These notes report only estimates from a machine-learned model of what the named methods would give, not calculations or measurements. Some random noise has been added.

ML-predicted r2SCAN+rVV10 work of separation (relaxed, with the impurity staying on whichever surface gives the lower energy) for the Cr(110)/Ta-ended tungsten carbide-structured TaN(10$\bar{1}$2) junction incorporating H at a coverage of 0.38 ML (remark: this method has passed no lab check, and failed one on pairs that react): 2.9 J/m².
At the ML-predicted r²SCAN level, the best-site segregation energy for an interstitial Mn atom sitting between the Rh (fcc) film and the SiGe(100) surface (remark: an idealized interface) is about -1.9 eV.
The ML-predicted HSE binding energy (positive if they attract) (between neutral defects) for a vacancy of O next to Hf on Ti's site in anatase TiO2 (I41/amd) is about -0.2 eV.
Applied to an overlayer of La(111) on W-ended WC(0001) with B at 1.14 monolayer coverage at the buried interface (remark: this method has passed no lab check, and failed one on pairs that react), ML-predicted r2SCAN+rVV10 gives the work of separation after relaxation as 3.6 J/m².
With the ML-predicted r²SCAN functional, the segregation energy (minimum dopant energy over interface sites minus its energy within the semiconductor) for the Te_Si substitutional defect at the junction of a-B$_{0.9}$Hf$_{0.1}$O$_{1.55}$ and Si(100) (remark: an idealized interface; a learned potential made the glass) works out to about -0.78 eV.
Turning to the V_N-Zn_Si associate in β-silicon nitride (P6₃/m), the ML-predicted HSE Eb (energy cost of separating the pair) for neutral pair from neutral constituents amounts to 4.8 eV.
The ML-predicted r²SCAN functional places the segregation energy (dopant energy at the best interface site minus that inside the semiconductor) for the ZrB$_{12}$/Si(110) heterointerface hosting one Mg atom in place of a host Si atom (remark: an idealized interface) at -2.50 eV.
The ML-predicted r²SCAN number for the interface segregation energy (referenced to the dopant inside the semiconductor, negative if the best interface site attracts it) of a substitutional Sn atom at the RhSi (FeSi type)/Si(110) interface (remark: an idealized interface) is -0.6 eV.
[ML-predicted HSE] The binding energy of the complex (neutral pair from neutral constituents, energy released on pairing) for an As–Cr defect pair (As(Ge)–Cr(Ge)) in germanium is 1.4 eV.
The binding energy (positive if they attract) (between neutral defects) that ML-predicted HSE assigns to interstitial Hf next to interstitial Pd in CaF2 (Fm-3m) is about 2.5 eV.
In this work, the E_bind (neutral pair from neutral constituents, energy cost of separating the pair) for O_As–Ba_Al in aluminum arsenide at the ML-predicted HSE level is 3.53 eV.
Modelling a defect pair in 1L MoSe$_{2}$ with Zn at a site normally held by Mo next to substitutional Ta on the Mo site with ML-predicted HSE, one finds that the defect binding energy (pair and separate parts all uncharged, positive means bound) is 0.8 eV.
Here the relaxed separation energy per unit area for Au(111) on MoN-ended MoN(11$\bar{2}$0) with Cl at an areal density of 4.5 nm^-2 between them (remark: not checked against measurements) is given by ML-predicted r²SCAN as 0.03 J/m².
